Machine-learning estimates, not calculations

With estimated HSE06, we obtain for the chromium–niobium complex (Cr_i–Nb_Hf) in monoclinic hafnium(IV) oxide (remark: shallow levels aren't counted) a trap level Et − Ev (4+/5+) of 1.01 eV.
Calculations on the fluorine–gold complex (F_C–Au_Si) in 4H-carborundum in P63mc, No. 186 with surrogate HSE06 (remark: shallow levels aren't counted) yield a trap level Et − Ev (1−/0) of 2.14 eV.
With estimated HSE06, we obtain for the nitrogen–vacancy complex (N_i–V_Ga) in β-gallium sesquioxide in C2/m, No. 12 (remark: shallow levels aren't counted) a trap level Et − Ev (1−/0) of 2.24 eV.
Calculations on the antimony–calcium complex (Sb_Al–Ca_Al) in alpha-aluminum(III) oxide with estimated HSE06 (remark: shallow levels aren't counted) yield a trap level Et − Ev (3−/1−) of 7.27 eV.